Predictions of a model fitted to DFT for known or invented materials (not simulated directly):

Compound  Space group  Theory  Heat of formation [eV per atom]
AlNbO4  C2/m  ML-HSE06  -3.0
rhombohedral Mg₂Na₃Ba₂ClO₈  R-3m  ML-r2SCAN  -2.0
cubic SrMgO₂  Fd-3m  ML-HSE06  -2.5
monoclinic Ga₅Ca₄As  Pm  ML-r2SCAN  -0.7
cubic Os₂La  Fd-3m  ML-r2SCAN  0.0
orthorhombic Ti₂In₄CuRu₅  Pmmn  ML-r2SCAN+rVV10  -0.3
monoclinic Rh₃Ti₅  P2/m  ML-r2SCAN  -0.7
Lu4Al4PN7  F-43m  ML-HSE06  -1.4